These notes report only estimates from a machine-learned model of what the named methods would give, not calculations or measurements. Some random noise has been added.

As for a layer of Sb(0001) on a substrate of Ta-ended Ta2N(0001) (ε-Fe2N structure) with S at a dose of 5.5e14 cm^-2 sandwiched between them (remark: this method has passed no lab check, and failed one on pairs that react), the relaxed work of separation (cost per unit area of detaching the film, with the impurity on the more favourable face) with ML-r2SCAN+rVV10 comes out at 0.8 J/m2.
Result for a film of K(110) on C-ended W2C(110) (ζ-Fe2N structure) with F at 0.67 monolayer coverage at the interface (remark: this method has passed no lab check, and failed one on pairs that react), ML-r2SCAN+rVV10 level, work of adhesion (energy per area to part the interface into relaxed surfaces, leaving the impurity where the energy is lower): 1.0 J/m2.
Evaluating the relaxed interfacial work of separation for an interface holding 13.4 N atoms per square nanometre between Nb(110) and BaF2(110) (fluorite structure) (remark: not checked against measurements) with ML-r2SCAN gives 0.4 J/m2.
Note that the ML-r2SCAN work of adhesion (energy per area to part the interface into relaxed surfaces, leaving the impurity where the energy is lower) for the Sr(001)-on-Ti-ended Mn5Si3-type Ti5Si3(0001) interface carrying Cr at a dose of 9.1e14 cm^-2 (remark: not checked against measurements) is 1.5 J/m2.
Within the ML-r2SCAN approximation, the relaxed interfacial work of separation for the interface between Na(110) and LaAlO3(10-10) (rhombohedral perovskite structure) containing 7.1e14 atoms/cm² of Al (remark: not checked against measurements) takes the value 0.7 J/m².
